# Predictions of a model fitted to DFT for real and hypothetical materials (not simulated directly)

| crystal | space group | functional | F_vib(298 K) [meV per atom] |
|---|---|---|---|
| SrMn2Cr2SiGe2 | R3m | ML-DFT (r2SCAN) | -17 |